Calculated results with some random noise added

At the approximate DFT-HSE06 level, C on O's site next to In on Hf's site in monoclinic HfO2 [P21/c] (remark: the host may rearrange around C_O–In_Hf(+5)) shows a (5+/3+) thermodynamic transition level above the valence band edge of 2.37 eV.
According to approximate DFT-HSE06, N on O's site next to a vacancy of O in alpha-Al2O3 [R-3c] has a (0/-) thermodynamic transition level above the valence band edge of 4.89 eV.